Machine-learning estimates, not calculations

We ran surrogate HSE on the aluminum-lithium pair (Al_Si–Li_Si) in alpha-quartz SiO2 (P3_221) and found that its E_bind for neutral pair from neutral constituents (isolated defects minus complex) is 2.19 eV.
We ran ML-predicted HSE on B on Ge's site next to interstitial Fe in diamond-cubic Ge (Fd-3m) and found that its E_bind for (B_Ge-Fe_i)⁰ formed from B_Ge⁻ + Fe_i⁺ (isolated defects minus complex) is 0.47 eV.
When the manganese-zirconium pair (Mn_Al–Zr_Al) in w-AlN is calculated with surrogate HSE, the E_bind for (Mn_Al-Zr_Al)⁰ formed from Mn_Al⁻ + Zr_Al⁺ (isolated defects minus complex) is 0.76 eV.
When the tantalum-carbon pair (Ta_Hf–C_i) in o-HfO2 (Pca2_1) is calculated with ML-estimated HSE, the E_bind for (Ta_Hf-C_i)⁵⁻ formed from Ta_Hf³⁻ + C_i²⁻ (isolated defects minus complex) is 0.29 eV.